Estimated by a model fitted to DFT

aluminum diboride (10-12) [P6/mmm] with an iron(100) [Im-3m] overlayer by ML-predicted r2SCAN+rVV10 => ideal work of separation (W_sep) 3.8 J/m^2
Fm-3m ScSe(100) on P-6m2 WN(0001) by ML-predicted r2SCAN+rVV10 => ideal work of separation (W_sep) 4 J/m^2
Cu2HgSiTe4(110) [I-42m] with a xenon(111) [Fm-3m] overlayer by ML-predicted r2SCAN+rVV10 => ideal work of separation (W_sep) 0.2 J/m^2
Sr3SiO(010) [Pnma] with a platinum(100) [Fm-3m] overlayer by ML-predicted r2SCAN+rVV10 (remark: this method failed a lab check: work of separation) => ideal work of separation (W_sep) 2.3 J/m^2
P63/mmc Ta2GaC(0001) on I4/mmm TiAl3(001) by ML-predicted r2SCAN+rVV10 => ideal work of separation (W_sep) 4.7 J/m^2
YPd3(110) [Pm-3m] with a Zr2InN(10-10) [P63/mmc] overlayer by ML-predicted r2SCAN+rVV10 => ideal work of separation (W_sep) 2.4 J/m^2
magnesium fluoride (101) [P42/mnm] with a tungsten(110) [Im-3m] overlayer by ML-predicted r2SCAN+rVV10 (remark: this method failed a lab check: work of separation) => ideal work of separation (W_sep) 0.8 J/m^2
P-4m2 AlGaAs2(001) [zincblende (100)] on P4/nmm LaOF(001) by ML-predicted r2SCAN+rVV10 => ideal work of separation (W_sep) 0.9 J/m^2
dimolybdenum carbide (010) [Pbcn] with a ruthenium(10-11) [P63/mmc] overlayer by ML-predicted r2SCAN+rVV10 => ideal work of separation (W_sep) 5.1 J/m^2
RbLaS2(0001) [R-3m] with a trititanium aluminide (10-10) [P63/mmc] overlayer by ML-predicted r2SCAN+rVV10 (remark: this method failed a lab check: work of separation) => ideal work of separation (W_sep) 0.3 J/m^2
copper(100) [Fm-3m] with an aluminum(111) [Fm-3m] overlayer by ML-predicted r2SCAN+rVV10 => ideal work of separation (W_sep) 3.2 J/m^2
P-6m2 MoP(0001) on Cmce KO(111) by ML-predicted r2SCAN+rVV10 (remark: this method failed a lab check: work of separation) => ideal work of separation (W_sep) 0.7 J/m^2